Approximate values: calculated results with some random noise added.

The approximate HSE data give the segregation energy (from the interior of Si) for the fluorine interstitial defect at the interface formed by Si₀.₇₅Ge₀.₂₅ on the (110) face of silicon (1.19×10¹⁴ per cm²) (remark: the alloy is an ordered stand-in) as about -0.07 eV.
Result for a Σ27(115) grain boundary in Cu with O at interstitial site 1, approximate HSE06 (Ansatz, on a learned potential's structure, coarse mesh) level, segregation energy per defect: about -0.73 eV.
Density functional theory with approximate r²SCAN puts the upper bound on the migration barrier (in all three dimensions) for Pt interstitial migration in wurtzite BeO (P6₃mc, q=0) at about 0.77 eV.
Our approximate r²SCAN estimate of the migration barrier (in all three dimensions) for Cr interstitial migration in zinc-blende AlAs (F4̄3m, q=+1, unpaired electrons: 5) is about 0.77 eV.
Property: top of the highest hop in which the guest moves; system: Ge migration by the vacancy mechanism in GaP (F-43m, zinc-blende, on Ga's site, paired with a vacancy of Ga, charge -2); approximate r²SCAN value: 2.0 eV.
For Nb on Sn's site next to Sb on Sn's site in rutile SnO2 (P42/mnm), the binding energy (positive if they attract) (between neutral defects) expected from approximate HSE is -0.17 eV.
[approximate HSE] The metastable transition level below conduction band (+2/+1) for the (In(Hf) + N(O)) complex in monoclinic HfO₂ (P2₁/c) is about 4.3 eV.
